Neural-network predictions (not simulated directly):

rhombohedral intermetallic Mo4Ga3Al17 (space group No. 155) by ML-r²SCAN => estimated band gap 0.00 eV
TaNi2Ga on Ga2AsP(001) by ML-r²SCAN => interface energy 0.94 J/m²
amorphous gallium indium tin aluminum oxide (In/(Ga+In+Sn+Al) = 0.13, Sn/(Ga+In+Sn+Al) = 0.07, Al/(Ga+In+Sn+Al) = 0.04) by ML-r2SCAN+rVV10 (remark: a learned potential made the glass) => Young's modulus 121 GPa
tetragonal LaNiBO (space group No. 129), boron–nickel anti-site defect pair, charge: 0 by ML-r²SCAN => energy to exchange two nearby atoms 2.34 eV
orthorhombic RbNa2VS4 (rubidium sodium vanadium sulfide) (space group No. 40) by ML-r2SCAN+rVV10 => hole mass 1.99 m_e
tetragonal Rb2HgTe2 (rubidium mercury telluride) (space group No. 132) by ML-r2SCAN+rVV10 => formation energy -0.87 eV/atom
orthorhombic La2Y5As2PdSe6 (space group No. 25) by ML-r2SCAN+rVV10 => estimated band gap 0.00 eV
Si1−xGex (x = 0.90625)/Al0.25Ga0.75As0.375P0.625 heterojunction, coherently strained to (001)-oriented GaAs by ML-HSE06+SOC (remark: this method failed a lab check) => hole barrier from the first layer into the second 0.85 eV